Surrogate-model predictions

* 4H-carborundum (P63mc, #186), pair made of interstitial Cu and a substitutional Sb impurity at the C site: ML-HSE06 hybrid DFT binding energy (positive if they attract) (Sb_C(+1) + Cu_i(+1) → Sb_C–Cu_i(+2)) -0.21 eV
* wurtzite GaN (P63mc), Cl on N's site next to La on Ga's site: ML-HSE06 hybrid DFT binding energy (positive if they attract) (Cl_N(0) + La_Ga(0) → Cl_N–La_Ga(0)) 0.28 eV
* monoclinic HfO2 (P21/c), Si on O's site next to Y on Hf's site: ML-estimated HSE06 hybrid DFT binding energy (positive if they attract) (between neutral defects) 3.01 eV
* bixbyite indium sesquioxide, pair made of a vacancy on the In sublattice and a substitutional Fe impurity at the In site: ML-HSE06 hybrid DFT binding energy (positive if they attract) (Fe_In(0) + v_In(+2) → Fe_In–v_In(+2)) 0.35 eV
* zircon-type hafnium orthosilicate, pair made of a substitutional Zr impurity at the Hf site and a substitutional Te impurity at the O site: ML-estimated HSE06 hybrid DFT binding energy (positive if they attract) (Fermi level at mid-gap) 0.24 eV
* theta-aluminium oxide, pair made of a substitutional Se impurity at the O site and a substitutional C impurity at the Al site: estimated HSE06 hybrid DFT binding energy (positive if they attract) (C_Al(+2) + Se_O(+2) → C_Al–Se_O(+4)) 0.62 eV
* indium gallium zinc oxide (P2/m, #10), pair made of a substitutional Sn impurity at the Zn site and a substitutional Nb impurity at the Ga site, alloy in an ordered configuration: surrogate HSE06 hybrid DFT binding energy (positive if they attract) (Nb_Ga(+2) + Sn_Zn(+1) + e⁻ → Nb_Ga–Sn_Zn(+2)) -0.2 eV
* HfZrO4 (Pc), P on O's site next to W on Hf's site, an ordered alloy: ML-HSE06 hybrid DFT binding energy (positive if they attract) (between neutral defects) 2.23 eV
* elemental silicon, pair made of substitutional Ga and substitutional Ag: ML-predicted HSE06 hybrid DFT binding energy (positive if they attract) (Ag_Si(+1) + Ga_Si(-1) → Ag_Si–Ga_Si(0)) 1.16 eV
* m-zirconium oxide, pair made of interstitial Li and a substitutional Ge impurity at the Zr site: surrogate HSE06 hybrid DFT binding energy (positive if they attract) (Ge_Zr(0) + Li_i(+1) → Ge_Zr–Li_i(+1)) 0.54 eV
* germanium, pair made of substitutional Sb and substitutional Ga: estimated HSE06 hybrid DFT binding energy (positive if they attract) (Ga_Ge(-1) + Sb_Ge(+1) → Ga_Ge–Sb_Ge(0)) 0.44 eV
* quartz (silicon dioxide) (P3221, #154), pair made of a substitutional S impurity at the O site and a substitutional I impurity at the O site: surrogate HSE06 hybrid DFT binding energy (positive if they attract) (I_O(0) + S_O(0) + e⁻ → I_O–S_O(-1)) 0.65 eV
* β-Ga2O3 (C2/m), interstitial H next to interstitial vanadium (V, which isn't a vacancy): estimated HSE06 hybrid DFT binding energy (positive if they attract) (H_i(+1) + vanadium_i(+1) → H_i–vanadium_i(+2)) -0.1 eV
* zinc blende SiGe, pair made of a vacancy on the Si sublattice and a substitutional N impurity at the Si site, alloy in an ordered configuration: ML-predicted HSE06 hybrid DFT binding energy (positive if they attract) (N_Si(+1) + v_Si(0) → N_Si–v_Si(+1)) 0.49 eV
* beta-Si3N4 (P63/m), Mg on Si's site next to Zr on Si's site: ML-estimated HSE06 hybrid DFT binding energy (positive if they attract) (Mg_Si(0) + Zr_Si(0) → Mg_Si–Zr_Si(0)) 0.55 eV
* magnesia, pair made of interstitial Be and a substitutional Re impurity at the Mg site: surrogate HSE06 hybrid DFT binding energy (positive if they attract) (Fermi level at mid-gap) -0.91 eV